compound	functional	remark	ΔV$_{T}$ [V]
amorphous SiO$_{2}$/HfO$_{2}$ with a mixed-oxide dipole layer (75% Lu, 25% Pr)	ML-r2SCAN meta-GGA	a learned potential made the glass; this method failed a lab check; the HfO2 is largely crystalline	-0.337
amorphous SiO$_{2}$/HfO$_{2}$ with a mixed-oxide dipole layer (75% Ge, 25% Ca)	ML-r2SCAN meta-GGA	a learned potential made the glass; this method failed a lab check; the HfO2 is largely crystalline	-0.295
amorphous SiO$_{2}$/HfO$_{2}$ with a mixed-oxide dipole layer (75% Zr, 25% Te)	ML-r2SCAN meta-GGA	a learned potential made the glass; this method failed a lab check; the HfO2 is largely crystalline	-0.308
amorphous SiO$_{2}$/HfO$_{2}$ with a mixed-oxide dipole layer (75% Pa, 25% Be)	ML-r2SCAN meta-GGA	a learned potential made the glass; this method failed a lab check; the HfO2 is largely crystalline	-0.141
amorphous SiO$_{2}$/HfO$_{2}$ with a mixed-oxide dipole layer (75% Mg, 25% Gd)	ML-r2SCAN meta-GGA	a learned potential made the glass; this method failed a lab check; the HfO2 is largely crystalline	-0.375
stack with Al oxide between amorphous SiO$_{2}$ and amorphous HfO$_{2}$	ML-r2SCAN meta-GGA	a learned potential made the glass; this method failed a lab check; the HfO2 is largely crystalline	0.200
stack with Zr oxide between amorphous SiO$_{2}$ and amorphous HfO$_{2}$	ML-r2SCAN meta-GGA	a learned potential made the glass; this method failed a lab check; the HfO2 is largely crystalline	-0.091
amorphous SiO$_{2}$/HfO$_{2}$ with a mixed-oxide dipole layer (75% Na, 25% Tb)	ML-r2SCAN meta-GGA	a learned potential made the glass; this method failed a lab check; the HfO2 is largely crystalline	-1.353
amorphous SiO$_{2}$/HfO$_{2}$ with a mixed-oxide dipole layer (50% Sc, 50% V)	ML-r2SCAN meta-GGA	a learned potential made the glass; this method failed a lab check; the HfO2 is largely crystalline	-0.157
amorphous SiO2/HfO2 with an oxide layer of 50% Tl and 50% W	ML-r2SCAN meta-GGA	a learned potential made the glass; this method failed a lab check; the HfO2 is largely crystalline	-0.743
amorphous SiO$_{2}$/HfO$_{2}$ with a mixed-oxide dipole layer (75% Cs, 25% Al)	ML-r2SCAN meta-GGA	a learned potential made the glass; this method failed a lab check; the HfO2 is largely crystalline	-1.750
amorphous SiO$_{2}$/HfO$_{2}$ with a mixed-oxide dipole layer (75% Sc, 25% Ge)	ML-r2SCAN meta-GGA	a learned potential made the glass; this method failed a lab check; the HfO2 is largely crystalline	-0.119
amorphous SiO$_{2}$/HfO$_{2}$ with a mixed-oxide dipole layer (75% Cs, 25% B)	ML-r2SCAN meta-GGA	a learned potential made the glass; this method failed a lab check; the HfO2 is largely crystalline	-1.953
amorphous SiO2/HfO2 with an oxide layer of 75% Ag and 25% Ti	ML-r2SCAN meta-GGA	a learned potential made the glass; this method failed a lab check; the HfO2 is largely crystalline	-0.859
stack with a mixed oxide of magnesium (50%) and polonium (50%) between amorphous SiO$_{2}$ and amorphous HfO$_{2}$ at a coverage of 10.9×10¹⁴ cations/cm²	ML-r2SCAN meta-GGA	a learned potential made the glass; this method failed a lab check; the HfO2 is largely crystalline	-0.691
amorphous SiO$_{2}$/HfO$_{2}$ with a mixed-oxide dipole layer (75% Pm, 25% Na)	ML-r2SCAN meta-GGA	a learned potential made the glass; this method failed a lab check; the HfO2 is largely crystalline	-0.908
amorphous SiO$_{2}$/HfO$_{2}$ with a mixed-oxide dipole layer (50% La, 50% Yb)	ML-r2SCAN meta-GGA	a learned potential made the glass; this method failed a lab check; the HfO2 is largely crystalline	-0.468
amorphous SiO$_{2}$/HfO$_{2}$ with a mixed-oxide dipole layer (75% Ho, 25% Gd)	ML-r2SCAN meta-GGA	a learned potential made the glass; this method failed a lab check; the HfO2 is largely crystalline	-0.367
amorphous SiO$_{2}$/HfO$_{2}$ with a mixed-oxide dipole layer (75% Lu, 25% Mo)	ML-r2SCAN meta-GGA	a learned potential made the glass; this method failed a lab check; the HfO2 is largely crystalline	-0.153
amorphous SiO$_{2}$/HfO$_{2}$ with a mixed-oxide dipole layer (75% Nd, 25% Li)	ML-r2SCAN meta-GGA	a learned potential made the glass; this method failed a lab check; the HfO2 is largely crystalline	-0.692
amorphous SiO$_{2}$/HfO$_{2}$ with a mixed-oxide dipole layer (75% In, 25% Ti)	ML-r2SCAN meta-GGA	a learned potential made the glass; this method failed a lab check; the HfO2 is largely crystalline	-0.111
amorphous SiO$_{2}$/HfO$_{2}$ with a mixed-oxide dipole layer (50% Lu, 50% Ta)	ML-r2SCAN meta-GGA	a learned potential made the glass; this method failed a lab check; the HfO2 is largely crystalline	-0.075
amorphous SiO$_{2}$/HfO$_{2}$ with a mixed-oxide dipole layer (75% Zr, 25% Sm)	ML-r2SCAN meta-GGA	a learned potential made the glass; this method failed a lab check; the HfO2 is largely crystalline	-0.192
amorphous SiO$_{2}$/HfO$_{2}$ with a mixed-oxide dipole layer (75% Ta, 25% Nb)	ML-r2SCAN meta-GGA	a learned potential made the glass; this method failed a lab check; the HfO2 is largely crystalline	-0.207
amorphous SiO2/HfO2 with an oxide layer of 75% Po and 25% Te	ML-r2SCAN meta-GGA	a learned potential made the glass; this method failed a lab check; the HfO2 is largely crystalline	-0.891
amorphous SiO$_{2}$/HfO$_{2}$ with a mixed-oxide dipole layer (50% Na, 50% Be)	ML-r2SCAN meta-GGA	a learned potential made the glass; this method failed a lab check; the HfO2 is largely crystalline	-0.895
amorphous SiO$_{2}$/HfO$_{2}$ with a mixed-oxide dipole layer (75% Ce, 25% Sc)	ML-r2SCAN meta-GGA	a learned potential made the glass; this method failed a lab check; the HfO2 is largely crystalline	-0.438
amorphous SiO$_{2}$/HfO$_{2}$ with a mixed-oxide dipole layer (50% Dy, 50% W)	ML-r2SCAN meta-GGA	a learned potential made the glass; this method failed a lab check; the HfO2 is largely crystalline	-0.214
stack with a mixed oxide of calcium (50%) and phosphorus (50%) between amorphous SiO$_{2}$ and amorphous HfO$_{2}$ at a coverage of 3.6×10¹⁴ cations/cm²	ML-r2SCAN meta-GGA	a learned potential made the glass; this method failed a lab check; the HfO2 is largely crystalline	-0.561
amorphous SiO$_{2}$/HfO$_{2}$ with a mixed-oxide dipole layer (75% Sr, 25% Na)	ML-r2SCAN meta-GGA	a learned potential made the glass; this method failed a lab check; the HfO2 is largely crystalline	-1.323
amorphous SiO$_{2}$/HfO$_{2}$ with a mixed-oxide dipole layer (50% B, 50% In)	ML-r2SCAN meta-GGA	a learned potential made the glass; this method failed a lab check; the HfO2 is largely crystalline	-0.122
amorphous SiO$_{2}$/HfO$_{2}$ with a mixed-oxide dipole layer (75% Lu, 25% Tc)	ML-r2SCAN meta-GGA	a learned potential made the glass; this method failed a lab check; the HfO2 is largely crystalline	-0.218